Estimates for ideal, clean interfaces

surrogate r2SCAN+rVV10 run on Tl(0001) in contact with LaAlO₃(112̄0) (remark: this method failed a lab check: a work of adhesion's change between two substrates) finished: interface separation energy = 0.5 J/m2
surrogate r2SCAN+rVV10 run on cubic ZrN(100) on cubic Ge(100) (remark: this method failed a lab check: work of separation) finished: work of separation per unit area = 1.7 J/m2
surrogate r2SCAN+rVV10 run on Ni(001) in contact with V₂C(111) (remark: this method has passed no lab check, and failed one on pairs that react) finished: interface separation energy = 4.1 J/m2
surrogate r2SCAN+rVV10 run on orthorhombic Cu₂SnTe₃(010) on B2 TbMg(100) finished: work of separation per unit area = 2.5 J/m2
surrogate r2SCAN+rVV10 run on β′-TaRu(110) on Heusler Co₂MnSn(100) finished: work of separation per unit area = 4.9 J/m2
surrogate r2SCAN+rVV10 run on Ti(0001) in contact with Si-terminated La₂SiO₅(010) (remark: this method failed a lab check: a work of adhesion's change between two substrates) finished: interface separation energy = 1.7 J/m2
surrogate r2SCAN+rVV10 run on hexagonal LaZn₅(101̄0) on orthorhombic Ba₂ZnSb₂(110) (remark: this method failed a lab check: work of separation) finished: work of separation per unit area = 1 J/m2
surrogate r2SCAN+rVV10 run on P-62m Pd2Si(0001) on P-3m1 PtTe2(0001) finished: work of separation per unit area = 1.3 J/m2
surrogate r2SCAN+rVV10 run on hexagonal PdTe(101̄0) on β-YSF(0001) (remark: this method failed a lab check: work of separation) finished: work of separation per unit area = 0.3 J/m2
surrogate r2SCAN+rVV10 run on C2/m NbSb2(10-1) on Fm-3m K2Pt(111) (remark: this method failed a lab check: work of separation) finished: work of separation per unit area = 0.9 J/m2
surrogate r2SCAN+rVV10 run on Be(0001) in contact with CaF₂(110) (remark: this method failed a lab check: a work of adhesion's change between two substrates) finished: interface separation energy = 0.3 J/m2
surrogate r2SCAN+rVV10 run on hexagonal NiSb(101̄1) on cubic Pd₃Sn(100) finished: work of separation per unit area = 3.2 J/m2
surrogate r2SCAN+rVV10 run on cubic Li₂S(110) on hexagonal BeO(101̄0) finished: work of separation per unit area = 0.5 J/m2
surrogate r2SCAN+rVV10 run on cubic LaS(100) on cubic Rb₂Se(111) (remark: this method failed a lab check: work of separation) finished: work of separation per unit area = 0.3 J/m2
surrogate r2SCAN+rVV10 run on cubic MgPd(110) on cubic Ge(110) (remark: this method failed a lab check: work of separation) finished: work of separation per unit area = 2.2 J/m2
surrogate r2SCAN+rVV10 run on hexagonal NiSb(101̄1) on orthorhombic Na₂PtO₂(011) (remark: this method failed a lab check: work of separation) finished: work of separation per unit area = 0.9 J/m2
surrogate r2SCAN+rVV10 run on Ccce AuSn4(110) on Pm-3m ThRh3(100) finished: work of separation per unit area = 3.9 J/m2
surrogate r2SCAN+rVV10 run on hexagonal CaIn₂P₂(0001) on cubic CdS(111)A finished: work of separation per unit area = 1.1 J/m2
surrogate r2SCAN+rVV10 run on L12 Ni₃Si(100) on rhombohedral B(011̄2) (remark: this method failed a lab check: work of separation) finished: work of separation per unit area = 4.6 J/m2
surrogate r2SCAN+rVV10 run on Ba(110) in contact with HfSi₂(111) (remark: this method has passed no lab check, and failed one on pairs that react) finished: interface separation energy = 1.9 J/m2
surrogate r2SCAN+rVV10 run on tetragonal CuGaS₂(110) on monoclinic PbTi₃O₇(100) finished: work of separation per unit area = 0.8 J/m2
surrogate r2SCAN+rVV10 run on fcc Ag(111) on monoclinic YNbO₄(221̄) (remark: this method failed a lab check: work of separation) finished: work of separation per unit area = 0.7 J/m2
surrogate r2SCAN+rVV10 run on orthorhombic IrSi(101) on cubic HfC(100) finished: work of separation per unit area = 2.9 J/m2
surrogate r2SCAN+rVV10 run on P-3m1 SrMg2Sb2(0001) on P63mc CdS(0001)B finished: work of separation per unit area = 1 J/m2
surrogate r2SCAN+rVV10 run on bcc Nb(110) on rhombohedral CaSnF₆(011̄2) (remark: this method failed a lab check: work of separation) finished: work of separation per unit area = 1.8 J/m2
surrogate r2SCAN+rVV10 run on orthorhombic SrNbO₃(100) on M'-GdTaO₄(001) (remark: this method failed a lab check: work of separation) finished: work of separation per unit area = 2.1 J/m2
surrogate r2SCAN+rVV10 run on Heusler Co₂MnGe(100) on orthorhombic BaTiO₃(100) (remark: this method failed a lab check: work of separation) finished: work of separation per unit area = 2.8 J/m2
surrogate r2SCAN+rVV10 run on hexagonal Nb₃S₄(101̄0) on trigonal TiSe₂(0001) finished: work of separation per unit area = 1.3 J/m2
surrogate r2SCAN+rVV10 run on monoclinic ZnWO₄(010) on rhombohedral AlF₃(011̄2) finished: work of separation per unit area = 0.9 J/m2
surrogate r2SCAN+rVV10 run on rhombohedral FeBO₃(101̄1) on tetragonal Pb₂ZrTiO₆(100) [perovskite (110)] finished: work of separation per unit area = 1.4 J/m2
surrogate r2SCAN+rVV10 run on F-43m ScPdSb(100) on F-43m HfPdSn(100) finished: work of separation per unit area = 2.7 J/m2
surrogate r2SCAN+rVV10 run on palmierite-type Ba₃V₂O₈(011̄5) on tetragonal Cu₂ZnSiTe₄(103) finished: work of separation per unit area = 0.8 J/m2